{"compound": "AsBaFZn", "space_group": "P4/nmm, #129", "system": "Dy dopant on a Ba site", "method": "ML-r2SCAN with HSE06 band edges", "remark": "further charges may be stable; 4f levels left out", "transition level above valence band (+1/0) [eV]": 1.04}
{"compound": "AsMg2SbSr", "space_group": "P-3m1, #164", "system": "Mn dopant on a Mg site", "method": "ML-HSE", "remark": "further charges may be stable", "transition level above valence band (+1/0) [eV]": 0.01}
{"compound": "Cs3O8P2Sm", "space_group": "P21, #4", "system": "Sm-on-Cs antisite defect", "method": "ML-r2SCAN with HSE06 band edges", "remark": "further charges may be stable; 4f levels left out", "transition level above valence band (+1/0) [eV]": 5.37}
{"compound": "ordered Cd0.2Zn0.8Te0.8S0.2", "space_group": "Imm2, #44", "system": "In dopant on a Cd site", "method": "ML-r2SCAN+rVV10 with HSE06 band edges", "remark": "further charges may be stable", "transition level above valence band (+1/0) [eV]": 1.71}
{"compound": "LiSbSe2", "space_group": "Pnma, #62", "system": "Sb-on-Li antisite defect", "method": "ML-HSE", "remark": "further charges may be stable", "transition level above valence band (+1/0) [eV]": 1.56}
{"compound": "ordered InAs0.25P0.75", "space_group": "Amm2, #38", "system": "H in an interstitial position", "method": "ML-DD-RSH-CAM", "remark": "further charges may be stable", "transition level above valence band (+1/0) [eV]": 1.11}
{"compound": "BiGaIr2S6", "space_group": "P21/m, #11", "system": "Fe dopant on a Ga site", "method": "ML-DD-RSH-CAM", "remark": "further charges may be stable", "transition level above valence band (+1/0) [eV]": 0.01}
{"compound": "wolframite indium orthoniobate", "system": "H in an interstitial position", "method": "ML-DD-RSH-CAM", "remark": "further charges may be stable", "transition level above valence band (+1/0) [eV]": 4.91}
{"compound": "ordered AgAlTe1.5S0.5", "space_group": "C2, #5", "system": "Cr dopant on an Al site", "method": "ML-HSE", "remark": "further charges may be stable", "transition level above valence band (+1/0) [eV]": 0.02}
{"compound": "Al2O6RbTa", "space_group": "Pmn21, #31", "system": "C dopant on an O site", "method": "ML-r2SCAN with HSE06 band edges", "remark": "further charges may be stable", "transition level above valence band (+1/0) [eV]": 3.15}
{"compound": "CaF6Sn", "space_group": "Fm-3m, #225", "system": "N dopant on a Sn site", "method": "ML-HSE", "remark": "further charges may be stable", "transition level above valence band (+1/0) [eV]": 3.07}
{"compound": "Ag2CdGeS4", "space_group": "I-42m, #121", "system": "Sb dopant on a Ge site", "method": "ML-r2SCAN+rVV10 with HSE06 band edges", "remark": "further charges may be stable", "transition level above valence band (+1/0) [eV]": 1.11}